Calculated results with some random noise added

approximate DFT-HSE06 gives C_N-O_N in h-BN [P6₃/mmc, #194] a (+1/0) donor level above the valence band of 1.51 eV.

approximate DFT-HSE06 predicts that N on O's site next to Sc on Hf's site in monoclinic HfO2 [P21/c] has a (+1/-2) transition level above the valence band of 2.36 eV.

approximate DFT-HSE06 predicts that Al_Zr-Si_Hf in ordered Hf₀.₅Zr₀.₅O₂ [Pc, #7] (modeled as an ordered alloy) (remark: the host may rearrange around Al_Zr–Si_Hf(+2); the host may rearrange around Al_Zr(+1)) has a binding energy Eb (Fermi level at the host's own trapped hole's level, positive = bound) of 0.68 eV.

approximate DFT-r2SCAN predicts that diffusion of Rh-site Ta via Rh vacancies in Rh has an energy barrier for three-dimensional migration of 1.81 eV.

approximate DFT-HSE06 gives As on Si's site next to Mg on Si's site in alpha-quartz SiO2 [P3221] (remark: As_Si–Mg_Si(-3) has rearranged away from the named sites; the host may rearrange around As_Si–Mg_Si(-3); As_Si–Mg_Si(-3) may not be converged) a (-1/-3) transition level above the valence band of 6.34 eV.

approximate DFT-HSE06 gives P_Te-Vac_Te in ZnTe (remark: the host may rearrange around P_Te–v_Te(-1); P_Te–v_Te can rearrange into a lower defect; v_Te can rearrange into a lower defect) a binding energy Eb (P_Te′ + Vac_Te× -> (P_Te–Vac_Te)′, positive = bound) of 0.56 eV.

approximate DFT-HSE06 gives a vacancy of N next to a vacancy of Si in β-Si3N4 [P63/m] (remark: v_Si can rearrange into a lower defect) a binding energy Eb (Vac_N• + Vac_Si′ -> (Vac_N–Vac_Si)×, positive = bound) of 3.99 eV.

approximate DFT-HSE06 gives As_Si-B_Si in Si a binding energy Eb (EF at the VBM, positive = bound) of 0.64 eV.

approximate DFT-r2SCAN gives diffusion of Ta-site Ag via Ta vacancies in TaC [Fm-3m, #225] (rock-salt) (remark: The lowest form has the vacancy as far from the guest as the definition allows, so they may repel, and be kept together only by the definition) an energy barrier for three-dimensional migration of 4.72 eV.

approximate DFT-r2SCAN predicts that diffusion of N-site C via N vacancies in TiN has an energy barrier for three-dimensional migration of 4.76 eV.

approximate DFT-HSE06 predicts that F migration by the interstitial mechanism in SiC [P63mc] (4H, charge -1) has a (0 0 1) in-plane migration barrier of 1.8 eV.

approximate DFT-HSE06 predicts that P_Si-P_Si in ZrSiO₄ [I4₁/amd, #141] has a (+2/0) transition level above the valence band of 6.03 eV.

approximate DFT-HSE06 predicts that Ti_In-Vac_In in bixbyite In₂O₃ (remark: the host may rearrange around Ti_In–v_In(+1)) has a (+1/-2) transition level above the valence band of 2 eV.

approximate DFT-HSE06 predicts that Fᵢ-Oᵢ in zinc-blende Si₀.₅Ge₀.₅ [F-43m, #216] (modeled as an ordered alloy) (remark: F_i(+1) can rearrange into a lower defect; F_i can rearrange into a lower defect) has a binding energy Eb (Fᵢ• + Oᵢ× -> (Fᵢ–Oᵢ)•, positive = bound) of 0.89 eV.

approximate DFT-r2SCAN gives O migration by the interstitial mechanism in Ge [Fd-3m] (diamond-cubic, charge 0) (remark: At the highest saddle the closed shell isn't the lowest electronic state) an energy barrier for three-dimensional migration of 2.27 eV.

approximate DFT-HSE06 gives Hf_Zr-Vac_O in monoclinic ZrO₂ a binding energy Eb (Hf_Zr× + Vac_O•• -> (Hf_Zr–Vac_O)••, positive = bound) of 0.23 eV.

approximate DFT-r2SCAN predicts that diffusion of Ti-site Cr via Ti vacancies in TiSi₂ [Fddd, #70] (C54) has a migration barrier along [0 1 1] of 4.13 eV.

approximate DFT-HSE06 gives C on Ga's site next to C on N's site in wurtzite GaN [P63mc] a (+1/0) donor level above the valence band of 0.83 eV.

approximate DFT-HSE06 gives Li_Zn-Hᵢ in InGaZnO₄ [P2/m, #10] (modeled as an ordered alloy) a binding energy Eb (EF at the VBM, positive = bound) of 0.48 eV.

approximate DFT-HSE06 predicts that Al_Zn-Mg_Zn in ZnO has a binding energy Eb (Al_Zn• + Mg_Zn× -> (Al_Zn–Mg_Zn)•, positive = bound) of 0.16 eV.

approximate DFT-r2SCAN gives C interstitial migration in CdTe (q = 0, unpaired electrons: 2) (remark: If the spin changes on the way, to 0 unpaired electrons, the barrier in r2SCAN could be as low as 0.78 eV; If the spin changes on the way, to 0 unpaired electrons, the barrier in HSE06 could be as low as 0.80 eV) an energy barrier for three-dimensional migration of 1.18 eV.

approximate DFT-HSE06 gives B on C's site next to S on C's site in C [Fd-3m] a binding energy Eb (EF at the CBM, positive = bound) of 0.18 eV.

approximate DFT-HSE06 gives Al_Ga-Gaᵢ in β-Ga₂O₃ a (+3/+1) transition level above the valence band of 3.18 eV.

approximate DFT-HSE06 gives the point defect Vac_Ge in rutile GeO₂ [P4₂/mnm, #136] (remark: v_Ge(-4) may not be converged; v_Ge can rearrange into a lower defect) a (-3/-4) transition level above the valence band of 2.15 eV.

approximate DFT-r2SCAN predicts that Sn migration by the interstitial mechanism in MoS2 [P63/mmc] (bulk 2H, charge 0, unpaired electrons: 2) (remark: r2SCAN's barrier changed by -0.24 eV from the smaller supercell to the larger, so it may not be converged in the cell's size; In r2SCAN, at the lowest form, 2.0 electrons are in levels that lie above the host's conduction edge or under 0.15 eV below it, so they may be the host's, and the defect may not hold this charge there; In r2SCAN, at the highest saddle, 1.0 electrons are in levels that lie above the host's conduction edge or under 0.15 eV below it, so they may be the host's, and the defect may not hold this charge there; If the spin changes on the way, to 0 unpaired electrons, the barrier in r2SCAN could be as low as 0.82 eV) has a (0 0 1) in-plane migration barrier of 1.16 eV.

approximate DFT-r2SCAN gives In interstitial migration in YOF [R-3m, #166] (rhombohedral, q = +1) a (0 0 1) in-plane migration barrier of 1.22 eV.

approximate DFT-HSE06 predicts that Mg_Ti-Nb_Ti in tetragonal SrTiO₃ (remark: sensitive to the host's soft mode; the perfect host can distort, which the reference lacks; the host may rearrange around Mg_Ti(0)) has a binding energy Eb (neutral defects, positive = bound) of 2.23 eV.

approximate DFT-r2SCAN gives diffusion of O-site F via O vacancies in LiTaO₃ [R3c, #161] (rhombohedral, q = +1) a migration energy along at least the [1 2 -1] direction of 1.7 eV.

approximate DFT-HSE06 predicts that Hf_Al-Si_Al in AlN has a binding energy Eb (EF at the VBM, positive = bound) of -0.34 eV.

approximate DFT-HSE06 gives S interstitial migration in BeO [P6₃mc, #186] (wurtzite, q = +2) a migration barrier along [1 1 0] of 1 eV.

approximate DFT-HSE06 gives Zr_La-Vac_O in A-type La₂O₃ (remark: a level of Zr_La(0) may be missing) a binding energy Eb (neutral defects, positive = bound) of -0.12 eV.

approximate DFT-HSE06 predicts that C_Al-Y_Al in alpha-Al₂O₃ has a binding energy Eb (C_Al′ + Y_Al× -> (C_Al–Y_Al)′, positive = bound) of 0.85 eV.